Crystal & Symmetry & Functional & Remark & Highest zone-center phonon [cm⁻¹] \\
\hline
GeNi2O6Sc & No. 1 & ML-r2SCAN+U+rVV10 & without LO-TO splitting & 693 \\